Crystal; Theory; Remark; Dielectric constant κ (static)
non-crystalline SnCaBLaOxNy (Sn:Ca:B:La = 53:20:14:13, O:N = 72:28); ML-DFT (r2SCAN); a learned potential made the glass; 18
non-crystalline TeBZrOxNy (Te:B:Zr = 82:11:7, O:N = 84:16); ML-DFT (r2SCAN); a learned potential made the glass; 20
non-crystalline Si₀.₅₁Ti₀.₃₄P₀.₁₅O₂.₀₇₅; ML-DFT (r2SCAN); a learned potential made the glass; 7.0
amorphous Ti75Nb25 oxide; ML-DFT (r2SCAN); a learned potential made the glass; 31